Learned estimates of DFT results.

La7Os4C9 in C2/m was studied in ML-r²SCAN, where its electrical resistivity at 300 K equals 173 μΩ-cm. Within ML-r2SCAN+rVV10, CsSbS6 in #14 is found to have an electron band mass of 1.7 m0. VGa12(1 1 0) in #225 was studied in ML-r²SCAN, where its surface energy equals 0.8 J m⁻². C14H8N2Se in #4 was studied in ML-r²SCAN, where its formation enthalpy equals 0.1 eV/atom.